In place of calculations or measurements, all entries below give a machine-learned model's estimate of what the named method would yield. Some random noise has been added.

ML-estimated DFT-HSE06 puts the binding energy (positive if they attract) (between neutral defects) for the complex formed by an Au dopant on a Ga site and a vanadium dopant on a Ga site in GaInO<sub>4</sub>Zn (P2/m, long-range-ordered alloy) at 2.6 eV.
Applied to the Mg(0001)/B-terminated aluminium diboride-structured MgB2(0001) interface with Cl at an areal density of 12.3 nm^-2 (remark: this method has passed no lab check, and failed one on pairs that react), ML-estimated r²SCAN+rVV10 gives the interfacial work of separation (both surfaces relaxed, impurity retained by the one that binds it more strongly) as about 2.66 J/m².
Property: complex binding energy for neutral defects (positive = bound); system: the V_{Ge}–Na_{i} pair in diamond-cubic germanium; ML-estimated DFT-HSE06 value: 1.3 eV.
Property: work of separation; system: an overlayer of TiN(001) on TaN-terminated ε-Fe2N-structured Ta2N(11-21) with Ti at a coverage of 0.58 ML at the buried interface (remark: not checked against measurements); ML-estimated DFT-r2SCAN value: 2.8 J/m².
Here the dopant segregation energy for the Hf5Ge3 (Mn5Si3 type)/SiGe(110) heterointerface hosting the Te-on-Si substitution (remark: an idealized interface) is given by ML-estimated DFT-r2SCAN as -1.36 eV.
The segregation energy per dopant atom that ML-estimated DFT-r2SCAN assigns to an extra Mo atom between lattice sites at the plane of contact between Pb and Si(100) (remark: an idealized interface) is -1.1 eV.
We consider a complex of substitutional Bi on the Se site and the Pt adatom at nearest-neighbour separation in MoSe2 monolayer, for which the ML-estimated DFT-HSE06 defect-pair binding energy (all species neutral, positive for attraction) is 1.5 eV.
In the case of interstitial C at the buried interface of LaB6-covered Si(100) (remark: an idealized interface), the minimum segregation energy (interface minus semiconductor interior, at the most favourable site) from ML-estimated DFT-r2SCAN is -2.8 eV.
For a substitutional Sb atom placed at the Al (fcc)-on-Si(111) interface (remark: an idealized interface), ML-estimated DFT-r2SCAN gives the segregation energy (final minus initial energy as the dopant leaves the semiconductor interior for the best interface site) as -0.1 eV.
Here the association energy (energy cost of separating the pair) for neutral defects for a vacancy of Si next to vanadium on Ge's site in zinc-blende SiGe (F-43m, an ordered alloy) is given by ML-estimated DFT-HSE06 as 2.4 eV.
For the complex binding energy for neutral pair from neutral constituents (positive = bound) for the complex formed by a Sb substitutional on S and interstitial Pt (Sb_S–Pt_i) in cubic zinc sulphide, the ML-estimated DFT-HSE06 value is 2.3 eV.
The table lists the ML-estimated DFT-HSE06 E_bind (neutral defects, > 0 is attractive) for a Si–H defect pair (Si_O–H_i) in cuprite dicopper oxide as 1.13 eV.
The ML-estimated r²SCAN+rVV10 functional places the work of separation after relaxation for the Cu3Au(111)/Al-terminated 211 MAX-structured Ti2AlN(0001) stack with 10.1 atoms of P per square nanometre between the layers (remark: this method has passed no lab check, and failed one on pairs that react) at about 1.71 J/m².
The ML-estimated DFT-r2SCAN functional places the interfacial dopant segregation energy for TiAl (L10) on Si(110) with one Se atom in place of a host Si atom at the interface (remark: an idealized interface) at -3.1 eV.
Q: What is the ML-estimated DFT-r2SCAN segregation energy per atom (most stable interface position minus a position inside the semiconductor) for As on a host lattice site at the boundary between Si(111) and a film of Pd (remark: an idealized interface)? A: -0.73 eV.
